- Ga2O3 (100) (β-gallia type)/Na (110) interface: ML-r²SCAN+rVV10 with HSE06 band edges n-type Schottky barrier -0.23 eV
- Ga2AsP (100) [P-4m2] [zincblende (110)] with a FePt (101) [P4/mmm] overlayer: ML-r²SCAN+rVV10 with HSE06 band edges (remark: this method failed a lab check) n-type Schottky barrier 0.90 eV
- Sn2Zn2Ca (P4/nmm, no. 129), (111) facet: ML-r²SCAN WF 4.00 eV
- IrY4Se3 (Cmmm, no. 65): ML-r²SCAN modulus of rigidity (G) 39.4 GPa
- Ruddlesden–Popper Ti2Nd2O5S2, O_S, under the most favorable growth conditions for the defect: ML-r²SCAN with HSE06 band edges (remark: further charges may be stable) defect formation energy E^f for a mid-gap Fermi level 0.65 eV
- 4H-SiC/amorphous Ga0.8Nd0.2O1.5 interface: ML-r²SCAN with hybrid band edges (remark: a learned potential made the glass; this method failed a lab check; 4f levels left out) electron injection barrier -0.59 eV
- a-Se45As29Ge17S9: ML-r²SCAN with HSE06's shift (remark: a learned potential made the glass; this method failed a lab check) estimated band gap energy by the Tauc method 1.55 eV
- TaFe2ON3 (Immm, no. 71): ML-r²SCAN estimated band gap 0.03 eV
- Li2Cd5O5 (P3m1), (01-13) surface: ML-r²SCAN γ_surf 0.75 J/m2
- BeCdSe2 (I-42d, no. 122): ML-r²SCAN modulus of rigidity (G) 29.9 GPa
- amorphous Al0.9Sn0.1O1.55 on GaN: ML-r²SCAN with hybrid band edges (remark: a learned potential made the glass; this method failed a lab check) electron injection barrier 1.34 eV
- V2NbB4 (Immm, no. 71): ML-r²SCAN plasma frequency 4.92 eV
- NbTiHf3C5 (Cm, no. 8), (001) facet: ML-RPBE N adsorption energy (RPBE) -0.36 eV
- amorphous Al80Zr15Te5 oxide: ML-r²SCAN with HSE06's shift (remark: a learned potential made the glass; this method failed a lab check) estimated band gap energy by the Tauc method 5.12 eV
- Os5CrP6O24 (R3, no. 146): ML-r²SCAN+U estimated band gap 0.35 eV
- amorphous SiO2 with a MnCo metal gate: ML-r²SCAN (remark: a learned potential made the glass; this method failed a lab check) effective workfunction Φ_eff 4.26 eV
- HgCaCs2F6 (Fm-3m, no. 225): ML-r²SCAN and r²SCAN+rVV10 ε_s 8.9
- monolayer PdSe2 contacted by ZrSiSe: ML-r²SCAN+rVV10 work per unit area to rigidly separate the interface 0.27 J/m2
- double perovskite MoZnBa2O6, La_Ba: ML-r²SCAN with HSE06 band edges (remark: further charges may be stable) E(0/−) - E_VBM 3.57 eV
- Ni75Pb13Ti12 metallic glass: ML-r²SCAN (remark: a learned potential made the glass) energy of formation from the elements -0.03 eV/atom
- Ti3Sc3YAs3C4 (P6_3mc, no. 186): ML-r²SCAN+rVV10 compression modulus 143 GPa
- LiMn4Ni3P9O32 (P-1): ML-r²SCAN+U (remark: without LO-TO splitting) highest Γ-point phonon frequency 1273 cm^-1
- Be4Te3S (P-43m): ML-r²SCAN ε_s 8.2
- Zr7Ti2O2N8 (R-3m, no. 166): ML-r²SCAN modulus of rigidity (G) 105 GPa
- a-Te50Se36P14: ML-r²SCAN with HSE06's shift (remark: a learned potential made the glass; this method failed a lab check) estimated band gap energy by the Tauc method 0.74 eV
- Zr5Si3 contact to BP (110): ML-r²SCAN interfacial energy 1.00 J/m2
- amorphous WO3-doped SrO (22 mol% WO3): ML-r²SCAN (remark: a learned potential made the glass) ε(0) 12.9
- Fm-3m Cu(111) on Fm-3m TbN(100): ML-r²SCAN+rVV10 (remark: this method failed a lab check) work of separation (WoS) 1.63 J/m2
- USr2CuS5 (Immm, no. 71): ML-r²SCAN+rVV10 effective mass of electrons 5.3 mₑ
- interface of In0.1875Al0.3125Ga0.5P with GaP on GaAs(001): ML-HSE06 + spin-orbit coupling (remark: this method failed a lab check) ΔE_v (In0.1875Al0.3125Ga0.5P relative to GaP) -0.26 eV
- Sr2AlHgIO10 (P21), (20-3) surface: ML-r²SCAN VBM depth below vacuum 6.10 eV
- monolayer h-BN contacted by Tl (0001): ML-r²SCAN+rVV10 with HSE06 band edges (remark: this method failed a lab check) n-type Schottky barrier 2.17 eV